orthorhombic ZnIn2IrO6 [Fdd2] was studied in ML-DFT-r2SCAN, where its bulk modulus B equals 177 GPa.
Fe2Ir3O8 [R-3m] was studied in ML-DFT-r2SCAN, where its bulk modulus B equals 167 GPa.
Within ML-DFT-r2SCAN, rhombohedral AlGa3Co10As2 [R3m] is found to have a bulk modulus B of 162 GPa.
Within ML-r²SCAN+rVV10, triclinic Tm2ZrInAgSnS9 [P1] is found to have a bulk modulus B of 54 GPa.
Within ML-DFT-r2SCAN, Ca3YIn4 [P4/mmm] is found to have a bulk modulus B of 42.8 GPa.
Within ML-r²SCAN+D4, monoclinic MnNbTe3 [Cm] is found to have a bulk modulus B of 38.9 GPa.
rhombohedral Rb2ZnSb4O12 [R-3] was studied in ML-r²SCAN+rVV10, where its bulk modulus B equals 78 GPa.
tetragonal Hf8ZnNiIr2 [I422] was studied in ML-DFT-r2SCAN, where its bulk modulus B equals 146 GPa.
WN2H2 [P-3m1] was studied in ML-DFT-r2SCAN, where its bulk modulus B equals 80 GPa.
trigonal YbFe2Sb2 [P-3m1] was studied in ML-DFT-r2SCAN, where its bulk modulus B equals 59 GPa.
monoclinic Ca3PdPt [P21/c] was studied in ML-DFT-r2SCAN, where its bulk modulus B equals 46.7 GPa.
orthorhombic NaIn4As3 [Amm2] was studied in ML-r²SCAN+rVV10, where its bulk modulus B equals 42.0 GPa.
rhombohedral SrCa2LaB [R-3m] was studied in ML-DFT-r2SCAN, where its bulk modulus B equals 21.1 GPa.
monoclinic ZnHfNb2O8 [C2/c] was studied in ML-DFT-r2SCAN, where its bulk modulus B equals 166 GPa.
monoclinic AgBe2Pd9Te2 [Pm] was studied in ML-DFT-r2SCAN, where its bulk modulus B equals 131 GPa.
Within ML-DFT-r2SCAN, tetragonal Ba4CuTiTa2O12 [P4/mmm] is found to have a bulk modulus B of 153 GPa.
Within ML-r²SCAN+rVV10, Ca3V5Sn6Sb10 [I4mm] is found to have a bulk modulus B of 66 GPa.
hexagonal TaVB4 [P6/mmm] was studied in ML-DFT-PBEsol, where its bulk modulus B equals 309 GPa.
CdNi4HgB6Rh6 [P21/c] was studied in ML-DFT-r2SCAN, where its bulk modulus B equals 205 GPa.
Within ML-DFT-r2SCAN, hexagonal Ti6Re4BiC7 [P63/mmc] is found to have a bulk modulus B of 253 GPa.
cubic Yb4Ru7Si6 [Im-3m] was studied in ML-DFT-r2SCAN, where its bulk modulus B equals 158 GPa.
Within ML-r²SCAN+U, SrNiPdO4 [Imma] is found to have a bulk modulus B of 124 GPa.
Within ML-r²SCAN+rVV10, monoclinic La2P4O13 [C2/c] is found to have a bulk modulus B of 69 GPa.
Within ML-DFT-r2SCAN, WMoNi14 [P4/mmm] is found to have a bulk modulus B of 236 GPa.
Zr3Co6Si2 [P312] was studied in ML-DFT-r2SCAN, where its bulk modulus B equals 170 GPa.
Within ML-r²SCAN+rVV10, hexagonal TlSbPo2 [P63/mmc] is found to have a bulk modulus B of 34.3 GPa.
Within ML-DFT-r2SCAN, trigonal At3Ge5SbO14 [P321] is found to have a bulk modulus B of 50.0 GPa.
AlZn6Cu3Au2 [Pm] was studied in ML-DFT-r2SCAN, where its bulk modulus B equals 124 GPa.
monoclinic Ho2MgGeO6 [P21/c] was studied in ML-DFT-r2SCAN, where its bulk modulus B equals 187 GPa.
CoCu4Pd2Pt2Rh [P31m] was studied in ML-DFT-r2SCAN, where its bulk modulus B equals 200 GPa.
orthorhombic Sr3Pt4Cd7 [Immm] was studied in ML-DFT-r2SCAN, where its bulk modulus B equals 69 GPa.
Within ML-DFT-r2SCAN, GaOsB4 [I41md] is found to have a bulk modulus B of 248 GPa.